{"compound": "Cl1 K2 O5 P1 Rb4(331) surface", "space_group": "F-43m", "method": "ML-r2SCAN+rVV10", "specific surface energy [J/m2]": 0.35}
{"compound": "Ta2Cu2InO4S2", "space_group": "I4/mmm", "method": "ML-r2SCAN+rVV10", "ħω_p [eV]": 2.39}
{"compound": "Fm-3m ErAs(100) on P2/c YTaO4(010)", "method": "ML-r2SCAN+rVV10 with HSE06 band edges", "remark": "this method failed a lab check; 4f levels left out", "Schottky barrier Φn [eV]": 0.75}
{"compound": "Au18 B2 Pt3 Rh5 Zn4", "space_group": "P-4m2", "method": "ML-r2SCAN+rVV10", "modulus of elasticity in shear [GPa]": 40.7}